- SnMg2NaAsP2 (Cc): ML-r2SCAN + SOC valence-band spin-splitting coefficient α 0.133 eV Å